# Properties predicted by machine learning

Calculations on the (101) surface of YCrO3 (space group Pnma) (from the bulk band edges) with ML-r²SCAN+U yield an ionization energy of 4.90 eV.
Calculations on monoclinic VZrO4 (space group P2/c) (at 300 kelvin) with ML-r2SCAN meta-GGA yield an isotopically pure lattice thermal conductivity of 8.9 W/(m K).
With ML-r²SCAN+rVV10, we obtain for triclinic C15H13BrN2 (space group P-1) an energy of formation of 0.01 eV/atom.
Calculations on tetragonal BaAs (space group I4_1md) (at 300 kelvin) with ML-r2SCAN meta-GGA yield an isotopically pure lattice thermal conductivity of 1.53 W/(m K).
With ML-r2SCAN meta-GGA, we obtain for the GaSb(100)/TiIr interface an interface energy of 0.80 J/m².
With an ML model of a learned potential, we obtain for amorphous Si0.67Ta0.19La0.14O2.025 a density of 3.75 g/cm³.
With ML-HSE06 hybrid DFT, we obtain for LaIn2Cu2Bi2Sb6As2 (space group C2/c) a predicted band gap of 0.00 eV.
Calculations on monoclinic Pt8Ni2Ta (space group C2/m) with ML-r2SCAN meta-GGA yield a shear modulus of 86 GPa.
With ML-r²SCAN+rVV10 with HSE06 band edges, we obtain for an Ag(111) contact to 1L antimonene (remark: this method failed a lab check) an electron barrier of 0.59 eV.
Calculations on Sr on GaN(000-1) with ML-r²SCAN with HSE06 band edges (remark: this method failed a lab check) yield an electron barrier of 1.60 eV.
Calculations on triclinic NiRb6Si2O8 (space group P-1) with ML-r2SCAN meta-GGA (remark: without LO-TO splitting) yield a top optical phonon of 947 cm-1.
With ML-r2SCAN meta-GGA, we obtain for tetragonal BiGaMn2Nb2 (space group I-42d) a hole mass of 0.95 m_e.
With ML-r²SCAN+U, we obtain for ZnCrTi(PO4)3 (space group R3c) (remark: without LO-TO splitting) a top optical phonon of 1239 cm-1.
With ML-r²SCAN with HSE06's shift, we obtain for amorphous Al0.18In0.1Se0.72 (remark: a learned potential made the glass; this method failed a lab check) a predicted Tauc gap of 1.57 eV.
With ML-r2SCAN meta-GGA, we obtain for hexagonal Rh5Sn2NiMn5Zr3Y3 (space group P-62m) a plasma frequency of 2.18 eV.
With ML-HSE06 hybrid DFT, we obtain for a (1 0 0) slab of orthorhombic Ta3LaSr2O11 (space group Immm) (from the bulk band edges) an ionization energy of 6.29 eV.
With ML-HSE06 hybrid DFT, we obtain for tetragonal Be3HgO4 (space group I-42m) a predicted band gap of 3.05 eV.
Calculations on tetragonal Ga2AgNaTe4 (space group I-4) with ML-r²SCAN+rVV10 yield an energy of formation of -0.46 eV/atom.
Calculations on a Rh(111) contact to 1L PdS2 with ML-r²SCAN+rVV10 with HSE06 band edges (remark: this method failed a lab check) yield an electron barrier of 0.80 eV.
With ML-r2SCAN meta-GGA, we obtain for tetragonal Bi4NiLa2 (space group P-4m2) (remark: without LO-TO splitting) a top optical phonon of 165 cm-1.
Calculations on an isolated Y solute atom in tetragonal Sn (tin) (space group I4_1/amd) with ML-r2SCAN meta-GGA yield a heat of solution from its element of -1.18 eV.
Calculations on amorphous As0.21Sb0.09Se0.1S0.6 with ML-r²SCAN with HSE06's shift (remark: a learned potential made the glass; this method failed a lab check) yield a predicted Tauc gap of 1.88 eV.
Calculations on a lithium-for-strontium substitution in tetragonal ZrMg3SrN4 (space group I4_1/a) with ML-HSE06 hybrid DFT (remark: further charges may be stable) yield a transition level above valence band (0/-1) of 0.36 eV.
With ML-r2SCAN meta-GGA, we obtain for cubic LiCl (lithium chloride) (space group Fm-3m) a hole mass of 1.70 m_e.